Compound; Symmetry; Theory; Result
(112̄1)-oriented Sr₃La₃Al₂Fe surface; No. 187; ML-DFT (PBEsol); surface energy 0.67 J m-2
CaIr₂C; No. 123; ML-r2SCAN meta-GGA; shear modulus 78 GPa